Predictions of a model fitted to DFT for real and hypothetical materials.

ML-r2SCAN and PBEsol+U run on NiGaY4S8 (P21, monoclinic) finished: maximum longitudinal piezoelectric coefficient d33* = 9.9 pC/N
ML-r2SCAN+rVV10 and r2SCAN run on SnTe2Se3S3 (R3, rhombohedral) finished: maximum longitudinal piezoelectric coefficient d33* = 33.9 pC/N
ML-r2SCAN meta-GGA run on Rb2Al2Si3O10 (Fdd2, orthorhombic) finished: maximum longitudinal piezoelectric coefficient d33* = 7.3 pC/N
ML-r2SCAN+U and HSE06 run on Li8VS6 (P63cm) finished: maximum longitudinal piezoelectric coefficient d33* = 5.3 pC/N